Rough figures, taken from calculations and perturbed at random

With approximate HSE06, we obtain for diffusion of interstitial Pd in wurtzite gallium nitride [P63mc] (neutral) an E_mig within the (0 0 1) plane of 0.43 eV.